Calculated results with some random noise added

At the approximate r²SCAN level, vacancy-mediated sulfur diffusion on the oxygen sublattice in MgO (2+ charge state) shows a 3D migration barrier of 2.38 eV.
According to approximate HSE06, a selenium vacancy defect complexed with aluminum incorporated on the zinc sublattice in ZnSe has a binding energy Eb (Al_Zn (q = +1) + Vac_Se (q = +2) ⇌ (Al_Zn–Vac_Se) (q = +3), energy cost of separating the pair) of -1.84 eV.